Rough figures, taken from calculations and perturbed at random

formula	system	functional	binding energy (positive if they attract) (between neutral defects) [eV]
rhombohedral perovskite LaAlO3	nearest-neighbor pair of substitutional Sr on the La sublattice and Hf on the Al site	approximate HSE06	4.92